Properties predicted by machine learning for known or invented materials

ML-r2SCAN meta-GGA run on Al3Sr6NF24 [P1] finished: ε_s = 8.6
ML-r2SCAN+rVV10 run on bilayer Al2Pd3Se5 (remark: this method failed a lab check) finished: work of adhesion (W_ad) = 0.390 J m⁻²
ML-r2SCAN with HSE06 band edges run on NbFeO4 [P2/c], Nb(Fe) (remark: further charges may be stable) finished: donor level (0/+) above E_v = 3.33 eV
ML-r2SCAN+rVV10 run on (121) ordered Na0.25K0.75Se surface [P2/c] finished: ionization potential (IP) = 3.79 eV